Output of a DFT surrogate for real and hypothetical materials (not calculations).

Crystal  Functional  Remark  Volumetric mass density [g/cm3]
amorphous GeO2-Al2O3-ZrO2 (20.5 mol% Al2O3 and 16.9 mol% ZrO2, balance GeO2)  ML-r2SCAN+rVV10  a learned potential made the glass  4.1
amorphous La2O3-ZrO2-HfO2 (43.9 mol% La2O3 and 11.5 mol% HfO2, balance ZrO2)  ML-r2SCAN+rVV10  a learned potential made the glass  6.3
amorphous In0.97Sn0.03O1.515  ML-r2SCAN+rVV10  a learned potential made the glass  6.9
amorphous Zr21B51Cu24Mo4  ML-DFT-r2SCAN  a learned potential made the glass  6.6
amorphous Ir51Al31Ga9Sr9  ML-DFT-r2SCAN  a learned potential made the glass  11.1
amorphous Ta53Sb21As19Hf7  ML-r2SCAN+rVV10  a learned potential made the glass  12.3
amorphous Se70Ge15S9As6  ML-r2SCAN+rVV10  a learned potential made the glass  4.0
amorphous Sn82Si11Hf7 oxide  ML-r2SCAN+rVV10  a learned potential made the glass  6.3
amorphous Co45Fe29B23Ta3  ML-DFT-r2SCAN  a learned potential made the glass  8.4
amorphous Nb92Ga8 oxide  ML-r2SCAN+rVV10  a learned potential made the glass  4.1
amorphous B50Ga30Sn11Zn9 oxide  ML-r2SCAN+rVV10  a learned potential made the glass  3.9
amorphous Ga2O3-HfO2-In2O3-SnO2 (34.4 mol% HfO2, 12.5 mol% In2O3 and 9.4 mol% SnO2, balance Ga2O3)  ML-r2SCAN+rVV10  a learned potential made the glass  6.6
amorphous ZrO2-La2O3-TiO2 (17.7 mol% TiO2 and 10.5 mol% La2O3, balance ZrO2)  ML-r2SCAN+rVV10  a learned potential made the glass  5.5
amorphous Ga2O3-doped SiO2 (19 mol% Ga2O3)  ML-r2SCAN+rVV10  a learned potential made the glass  2.8
amorphous Y49Si30Zr21 oxide  ML-r2SCAN+rVV10  a learned potential made the glass  4.5
amorphous ZrO2-TiO2-Bi2O3 (28.3 mol% TiO2 and 1 mol% Bi2O3, balance ZrO2)  ML-r2SCAN+rVV10  a learned potential made the glass  5.2
amorphous Ta60Ba22Bi18 oxide  ML-r2SCAN+rVV10  a learned potential made the glass  7.4
amorphous Fe85Zr8Co7  ML-DFT-r2SCAN  a learned potential made the glass  7.6
amorphous Te73Ge18Ga9  ML-r2SCAN+rVV10  a learned potential made the glass  5.4
amorphous Cu39P25Zr23Ni13  ML-DFT-r2SCAN  a learned potential made the glass  7.1
amorphous Ge60S32Sb8  ML-r2SCAN+rVV10  a learned potential made the glass  4.4
amorphous In41Ge39Al20 oxide  ML-r2SCAN+rVV10  a learned potential made the glass  5.3
amorphous SiO2-ZrO2-Nb2O5 (44 mol% ZrO2 and 4.7 mol% Nb2O5, balance SiO2)  ML-r2SCAN+rVV10  a learned potential made the glass  3.7
amorphous W87Co9Mo4  ML-DFT-r2SCAN  a learned potential made the glass  16.6